ML estimates (not simulated directly):

Task: estimate the ML-r2SCAN with HSE06 band edges result for Cl_H in C9H12ClN3O4 (P-1, triclinic) (at the allowed chemical potentials that minimize its formation energy) (remark: further charges may be stable).
Answer: energy of defect formation with the Fermi level at the gap centre 1.57 eV

Task: estimate the ML model of the study of a defect (r2SCAN+rVV10, against HSE06's band edges) result for Ge_Te in P2TeO6F2 (P-3, trigonal) (remark: further charges may be stable).
Answer: formation energy of the defect with the Fermi level at mid-gap, under growth conditions that favour it 1.43 eV

Task: estimate the ML-r2SCAN with HSE06 band edges result for Ga_Te in rubidium cerium gold telluride RbCeAuTe3 (Cmcm, orthorhombic) (at the allowed chemical potentials that minimize its formation energy) (remark: further charges may be stable).
Answer: energy of defect formation with the Fermi level at the gap centre 2.14 eV

Task: estimate the ML-r2SCAN+rVV10 with HSE06 band edges result for Mg_Cd in ordered Mg0.5Cd0.5Te (P3m1, trigonal) (at the allowed chemical potentials that minimize its formation energy) (remark: further charges may be stable).
Answer: energy of defect formation with the Fermi level at the gap centre -0.03 eV